Estimates, from a fitted model

Columns: ML-estimated bulk modulus [GPa]; ML-estimated Debye temperature Θ_D [kelvins]; ML-estimated modulus of rigidity [GPa]
Ni$_5$C$_2$ (C2/c, monoclinic) = 212, 420, 71
WErBrO$_4$ = 70, 250, 28.1
ZnCrO4 = 77, 430, 38.0
CeO$_8$S$_2$ = 36.0, 310, 19.6
SmF$_2$ = 79, 320, 34.7
VSeCl = 29.7, 220, 18.5
Au$_2$NiNb = 187, 230, 55
FePTi = 182, 540, 114
H2Mg(CO3)2 = 49.7, 530, 32.9
Au$_2$SnSr = 69, 160, 19.7
Cs3GaO3 = 34.6, 180, 12.5
PrO$_{13}$ = 17.8, 240, 9.9
Ba$_{0.92}$Ni$_4$Sb$_{6.6}$Sn$_{5.4}$ = 86, 270, 45.5
Na$_{0.85}$La$_2$TiCu$_{0.15}$O$_6$ = 119, 430, 63
Cs13As7Ge2 = 16.8, 120, 6.6
Li5P4 = 38.3, 500, 31.8